# ML estimates for known or invented materials

ML-r2SCAN+rVV10 run on spinel-structured ZnGa2O4(001) with a RuAl(110) overlayer (remark: this method failed a lab check) finished: work of separation = 1.44 J m⁻²
ML-r2SCAN+rVV10 run on CsZnUTe3 [Cmcm] finished: valence-band hole effective mass = 2.32 mₑ
ML-r2SCAN+rVV10 run on TiS2(0001) (P-3m1)/Mg2PN3(100) (Cmc2_1) interface (remark: this method failed a lab check) finished: work of separation = 0.69 J m⁻²
ML-r²SCAN run on O in Pt at 400 K finished: intergranular segregation free energy = -0.59 eV
ML-r²SCAN run on amorphous SiO2/HfO2 with a mixed-oxide dipole layer (50% Be, 50% Pr) (remark: a learned potential made the glass; this method failed a lab check; the HfO2 is largely crystalline) finished: threshold voltage shift = -0.331 V
ML-r2SCAN+rVV10 run on amorphous Si79Zr21 oxynitride with 5% N (remark: a learned potential made the glass) finished: ΔE_form = -2.97 eV atom⁻¹
ML-r2SCAN+rVV10 run on AlNaK2P2 [Ibam] finished: average electron effective mass = 0.42 mₑ
an ML model of the study of adsorption in HSE06+D4 (starting from r2SCAN's structures) run on LiCuO2 [Fd-3m], (110) surface finished: E_ads(S) from HSE06+D4 = -0.34 eV
ML-r2SCAN+rVV10 run on Bi3Sc3YLa9Te24 [P-1] finished: average electron effective mass = 1.08 mₑ
ML-r²SCAN run on In2HfSc [P4/mmm] finished: rigidity modulus = 54 GPa
ML-r2SCAN+rVV10 with HSE06 band edges run on monolayer BiOI on Sn(100) (remark: this method failed a lab check) finished: barrier height ΦBn = -0.34 eV
ML-HSE06 run on ordered Mg0.75Zn0.25In2S4 [P2/m], P_S defect (remark: further charges may be stable) finished: charge-state transition level (0/−) referenced to the VBM = 0.73 eV
ML-RPBE run on Ru2Pt3Tm(001) surface [C2/m] finished: adsorption energy of OH calculated with the RPBE functional = -0.40 eV
ML-r²SCAN run on SnFeS3 [P4mm] finished: average electron effective mass = 0.79 mₑ
ML-HSE06 + spin-orbit coupling run on Ga0.375In0.625As–In0.1875Al0.5Ga0.3125As0.3125Sb0.6875 heterointerface on GaP0.5Sb0.5(001) (remark: this method failed a lab check) finished: conduction-band offset (second layer minus the first layer) = 0.89 eV
ML-r2SCAN+rVV10 run on C24H20BrFO3 [P21/c] finished: average electron effective mass = 8.6 mₑ